Calculated results with some random noise added

compound & symmetry & system & method & remark & result \\
\hline
α-aluminum oxide & R$\bar{3}$c, No. 167 & $\mathrm{C_{Al}}$-$\mathrm{V_{Al}}$ associate & approximate DFT-HSE06 & the host may rearrange around v_Al(+1); v_Al can rearrange into a lower defect & association energy for $\mathrm{C_{Al}}^{•}$ + $\mathrm{V_{Al}}^{•}$ -> ($\mathrm{C_{Al}}$-$\mathrm{V_{Al}}$)$^{••}$ (isolated defects minus complex) 1.67 eV \\
InGaZnO4 & P2/m & Al on Ga's site next to a vacancy of Zn, an ordered alloy & approximate DFT-HSE06 & Al_Ga–v_Zn can rearrange into a lower defect & association energy for E$_F$ = E$_v$ + E$_g$/2 (isolated defects minus complex) 0.18 eV \\
monoclinic hafnia & - & $\mathrm{S_{O}}$-$\mathrm{Sr_{Hf}}$ associate & approximate DFT-HSE06 & - & association energy for n-type limit, E$_F$ = E$_c$ (isolated defects minus complex) 0.3 eV \\
alpha-quartz silica & - & $\mathrm{F_{O}}$-$\mathrm{V_{Si}}$ associate & approximate DFT-HSE06 & - & association energy for $\mathrm{F_{O}}^{•}$ + $\mathrm{V_{Si}}$′ -> ($\mathrm{F_{O}}$-$\mathrm{V_{Si}}$)$^{×}$ (isolated defects minus complex) 4.83 eV \\
diamond-cubic Ge & Fd-3m & Ga on Ge's site next to P on Ge's site & approximate DFT-HSE06 & - & association energy for n-type limit, E$_F$ = E$_c$ (isolated defects minus complex) 0.47 eV \\
c-silicon & - & $\mathrm{As_{Si}}$-$\mathrm{Pt_{Si}}$ associate & approximate DFT-HSE06 & - & association energy for E$_F$ = E$_v$ + E$_g$/2 (isolated defects minus complex) 0.3 eV \\
zircon-type ZrSiO$_4$ & - & $\mathrm{F_{O}}$-$\mathrm{N_{O}}$ associate & approximate DFT-HSE06 & F_O–N_O(+5) may not be converged; the host may rearrange around F_O–N_O(+5); the host may rearrange around N_O(+4) & association energy for $\mathrm{F_{O}}^{•}$ + $\mathrm{N_{O}}^{••••}$ -> ($\mathrm{F_{O}}$-$\mathrm{N_{O}}$)$^{•••••}$ (isolated defects minus complex) -0.28 eV \\
A-lanthana & - & $\mathrm{Al_{La}}$-$\mathrm{Al_{La}}$ associate & approximate DFT-HSE06 & - & association energy for neutral defects (isolated defects minus complex) -0.27 eV \\
cubic Sc2O3 & Ia-3 & vacancy of O next to a vacancy of O & approximate DFT-HSE06 & - & association energy for $\mathrm{V_{O}}$′ + $\mathrm{V_{O}}^{×}$ -> ($\mathrm{V_{O}}$-$\mathrm{V_{O}}$)′ (isolated defects minus complex) 0.58 eV \\
4H-SiC & P63mc & S on C's site next to a vacancy of C & approximate DFT-HSE06 & S_C–v_C(+4) may not be converged & association energy for $\mathrm{S_{C}}^{••}$ + $\mathrm{V_{C}}^{••}$ -> ($\mathrm{S_{C}}$-$\mathrm{V_{C}}$)$^{••••}$ (isolated defects minus complex) -1.63 eV \\
hexagonal boron nitride & - & $\mathrm{H_{i}}$-$\mathrm{H_{i}}$ associate & approximate DFT-HSE06 & - & association energy for E$_F$ = E$_v$ + E$_g$/2 (isolated defects minus complex) 2.69 eV \\
β-Si3N4 & P63/m & C on N's site next to O on N's site & approximate DFT-HSE06 & - & association energy for p-type limit, E$_F$ = E$_v$ (isolated defects minus complex) -0.57 eV \\
bixbyite In2O3 & Ia-3 & Mo on In's site next to interstitial F & approximate DFT-HSE06 & F_i can rearrange into a lower defect & association energy for $\mathrm{Mo_{In}}^{••}$ + $\mathrm{F_{i}}$′ -> ($\mathrm{Mo_{In}}$-$\mathrm{F_{i}}$)$^{•}$ (isolated defects minus complex) 1.2 eV \\
HZO & Pc, No. 7 & $\mathrm{Ga_{Hf}}$-$\mathrm{H_{i}}$ associate, compositionally ordered alloy & approximate DFT-HSE06 & the host may rearrange around Ga_Hf(+1) & association energy for Fermi level at the host's own trapped hole's level (isolated defects minus complex) 0.24 eV \\
wurtzite gallium nitride & - & $\mathrm{As_{N}}$-$\mathrm{O_{N}}$ associate & approximate DFT-HSE06 & - & association energy for $\mathrm{As_{N}}^{•}$ + $\mathrm{O_{N}}^{•}$ -> ($\mathrm{As_{N}}$-$\mathrm{O_{N}}$)$^{••}$ (isolated defects minus complex) -0.26 eV \\
diamond (carbon) & - & $\mathrm{Ge_{C}}$-$\mathrm{V_{C}}$ associate & approximate DFT-HSE06 & - & association energy for $\mathrm{Ge_{C}}^{×}$ + $\mathrm{V_{C}}^{•}$ -> ($\mathrm{Ge_{C}}$-$\mathrm{V_{C}}$)$^{•}$ (isolated defects minus complex) 5.66 eV \\